Machine-learning estimates, not calculations

Cd at the Hf position neighboring Sn at the Hf position in ferroelectric orthorhombic hafnia was studied in estimated HSE06, where its binding energy of the complex (positive = bound) for Cd_Hf^{+} + Sn_Hf^{0} ⇌ (Cd_Hf-Sn_Hf)^{+} equals 0.27 eV. Within ML-estimated HSE06, Al at the Ga position neighboring Fe in an interstitial position in monoclinic gallium(III) oxide (remark: shallow levels aren't counted) is found to have a (2+/+) defect level below the bottom of the conduction band of 2.1 eV. As at the O position neighboring Be at the Al position in corundum (aluminum oxide) was studied in ML-estimated HSE06 (remark: shallow levels aren't counted), where its (+/0) defect level above the top of the valence band equals 2.51 eV. C at the O position neighboring Ge at the Hf position in monoclinic HZO (HfZrO4) in No. 7 (ordered alloy) was studied in estimated HSE06 (remark: shallow levels aren't counted), where its (2-/3-) defect level above the top of the valence band equals 5.41 eV.